Machine-learning estimates, not calculations

## silicon, complex of As on the Si site and a Cu interstitial
surrogate HSE06 results
fixed-charge binding energy for As_Si(+1) + Cu_i(0) → As_Si–Cu_i(+1): 0.04 eV